Estimates for ideal, clean interfaces

Q: What does estimated r2SCAN+rVV10 give for trigonal SiTe2(0001)/cubic SrHg(111)?
A: The work of separation per unit area is 1.25 J m⁻².

Q: What does estimated r2SCAN+rVV10 give for hexagonal Ta5N6(10-10)/cubic Au(100)?
A: The work of separation per unit area is 3.1 J m⁻².

Task: estimate the estimated r2SCAN+rVV10 result for cubic YIr2(110)/orthorhombic Cu3Al(100).
Answer: work of separation per unit area 3.49 J m⁻²

Task: estimate the estimated r2SCAN+rVV10 result for Fm-3m YH2(111) on P-43m Cu3VS4(110) (remark: this method failed a lab check: work of separation).
Answer: work of separation per unit area 1.11 J m⁻²

Task: estimate the estimated r2SCAN+rVV10 result for an Os(0001) coating on AlF3(11−20) (rhombohedral trifluoride structure) (remark: this method failed a lab check: a work of adhesion's change between two substrates).
Answer: interface separation energy 0.36 J m⁻²

Q: What does estimated r2SCAN+rVV10 give for cubic Rb2O(111)/trigonal CaCd2Sb2(01-11)?
A: The work of separation per unit area is 0.32 J m⁻².

Task: estimate the estimated r2SCAN+rVV10 result for rhombohedral Bi3Se4(0001)/orthorhombic Nb3B4(101).
Answer: work of separation per unit area 2.43 J m⁻²

Task: estimate the estimated r2SCAN+rVV10 result for R-3m RbLaS2(0001) on R-3c Ga2O3(0001).
Answer: work of separation per unit area 0.48 J m⁻²

Task: estimate the estimated r2SCAN+rVV10 result for cubic ZrW2(110)/monoclinic Bi2O3(010) (remark: this method failed a lab check: work of separation).
Answer: work of separation per unit area 2.35 J m⁻²

Q: What does estimated r2SCAN+rVV10 give for cubic Yb(111)/rhombohedral CuAlO2(01-12) (remark: this method failed a lab check: work of separation)?
A: The work of separation per unit area is 1.21 J m⁻².

Q: What does estimated r2SCAN+rVV10 give for P6/mmm YCu5(0001) on Im-3m Li(100)?
A: The work of separation per unit area is 2.11 J m⁻².

Task: estimate the estimated r2SCAN+rVV10 result for a Cu(001) coating on GeO2(101) (rutile structure) (remark: this method failed a lab check: a work of adhesion's change between two substrates).
Answer: interface separation energy 1.68 J m⁻²

Task: estimate the estimated r2SCAN+rVV10 result for P21/c TaON(100) on I-42m Cu2CdGeTe4(110).
Answer: work of separation per unit area 0.55 J m⁻²

Task: estimate the estimated r2SCAN+rVV10 result for a Cu3Au(111) coating on MgO(110) (rock salt structure) (remark: this method failed a lab check: a work of adhesion's change between two substrates).
Answer: interface separation energy 1.55 J m⁻²

Q: What does estimated r2SCAN+rVV10 give for cubic GeTe(111)/monoclinic Bi2Se3O10(100)?
A: The work of separation per unit area is 0.35 J m⁻².

Q: What does estimated r2SCAN+rVV10 give for tetragonal TaAs(001)/cubic V(110)?
A: The work of separation per unit area is 5.02 J m⁻².

Q: What does estimated r2SCAN+rVV10 give for orthorhombic Y3Ge5(011)/cubic BaMoO3(100)?
A: The work of separation per unit area is 2.36 J m⁻².

Q: What does estimated r2SCAN+rVV10 give for P42/mnm MgH2(110) on Fm-3m K2O(111)?
A: The work of separation per unit area is 0.31 J m⁻².

Task: estimate the estimated r2SCAN+rVV10 result for cubic YPt3(111)/rhombohedral PtCoO2(0001).
Answer: work of separation per unit area 5.02 J m⁻²

Q: What does estimated r2SCAN+rVV10 give for cubic Co(100)/hexagonal Pt2B(0001)?
A: The work of separation per unit area is 4.16 J m⁻².

Q: What does estimated r2SCAN+rVV10 give for hexagonal ThIr5(0001)/hexagonal MoC(10-10)?
A: The work of separation per unit area is 5.08 J m⁻².

Task: estimate the estimated r2SCAN+rVV10 result for cubic KCl(110)/rhombohedral B(10-11).
Answer: work of separation per unit area 1.03 J m⁻²

Q: What does estimated r2SCAN+rVV10 give for tetragonal Y2BiO2(001)/cubic TiPtGe(100) (remark: this method failed a lab check: work of separation)?
A: The work of separation per unit area is 2.57 J m⁻².

Task: estimate the estimated r2SCAN+rVV10 result for trigonal MgI2(0001)/hexagonal CaIn2P2(0001).
Answer: work of separation per unit area 0.4 J m⁻²

Task: estimate the estimated r2SCAN+rVV10 result for Pnma TiSi(001) on Pm-3m Fe4N(110).
Answer: work of separation per unit area 3.46 J m⁻²

Q: What does estimated r2SCAN+rVV10 give for Zr(0001) on MoC(10−10) (tungsten carbide structure) (remark: this method has passed no lab check, and failed one on pairs that react)?
A: The interface separation energy is 5.68 J m⁻².

Q: What does estimated r2SCAN+rVV10 give for W(110) [Im-3m]/tetragonal CdZnTe2(112) [zincblende (110)] (remark: this method failed a lab check: work of separation)?
A: The work of separation per unit area is 1.97 J m⁻².

Q: What does estimated r2SCAN+rVV10 give for a RuAl(110) coating on Sn-terminated CaSnO3(010) (orthorhombic perovskite structure) (remark: this method failed a lab check: a work of adhesion's change between two substrates)?
A: The interface separation energy is 2.4 J m⁻².

Q: What does estimated r2SCAN+rVV10 give for P-6m2 ZrTe(10-10) on Fm-3m ZrC(100)?
A: The work of separation per unit area is 0.59 J m⁻².

Task: estimate the estimated r2SCAN+rVV10 result for tetragonal Pt2Si(101)/hexagonal Ti2GaC(0001).
Answer: work of separation per unit area 4.43 J m⁻²

Q: What does estimated r2SCAN+rVV10 give for tetragonal TiAl3(112)/orthorhombic BiGaO3(010) (remark: this method failed a lab check: work of separation)?
A: The work of separation per unit area is 0.64 J m⁻².

Task: estimate the estimated r2SCAN+rVV10 result for rhombohedral LaAlO3(11-20)/cubic MgSc2S4(110).
Answer: work of separation per unit area 1.47 J m⁻²